Estimated by a model fitted to DFT

Calculations on a tetragonal WSi2(001)/cubic SrZrO3(100) stack with ML-r2SCAN+rVV10 (remark: this method failed a lab check: work of separation) yield an ideal work of separation of 1.62 J/m^2.
Calculations on a cubic Na(100)/cubic PbS(100) stack with ML-r2SCAN+rVV10 (remark: this method failed a lab check: work of separation) yield an ideal work of separation of 0.56 J/m^2.
With ML-r2SCAN+rVV10, we obtain for Pnnm FeAs2(101) on Pnma SrHfO3(010) an ideal work of separation of 1.03 J/m^2.
Calculations on a cubic Au(110)/monoclinic TaON(100) stack with ML-r2SCAN+rVV10 (remark: this method failed a lab check: work of separation) yield an ideal work of separation of 0.87 J/m^2.
With ML-r2SCAN+rVV10, we obtain for a cubic YH2(110)/rhombohedral LaAlO3(10-14) stack (remark: this method failed a lab check: work of separation) an ideal work of separation of 1.6 J/m^2.
Calculations on a rhombohedral PtCoO2(0001)/cubic Th(111) stack with ML-r2SCAN+rVV10 yield an ideal work of separation of 6.18 J/m^2.
With ML-r2SCAN+rVV10, we obtain for P41212 SiO2(001) on I41/amd In2S3(001) an ideal work of separation of 1.01 J/m^2.
With ML-r2SCAN+rVV10, we obtain for C2/c Bi2Se3O10(11-1) on R-3m RbSmSe2(10-14) an ideal work of separation of 0.74 J/m^2.
Calculations on a hexagonal Ta2GaC(0001)/tetragonal SrMoO4(001) stack with ML-r2SCAN+rVV10 (remark: this method failed a lab check: work of separation) yield an ideal work of separation of 1.84 J/m^2.
Calculations on a hexagonal Co(10-11)/cubic Al(111) stack with ML-r2SCAN+rVV10 yield an ideal work of separation of 4.19 J/m^2.
With ML-r2SCAN+rVV10, we obtain for a cubic Ag(111)/orthorhombic ZnO2H2(001) stack (remark: this method failed a lab check: work of separation) an ideal work of separation of 0.8 J/m^2.
Calculations on P4/nmm HfSiS(001) on P63/mmc TiSe(10-10) with ML-r2SCAN+rVV10 yield an ideal work of separation of 0.84 J/m^2.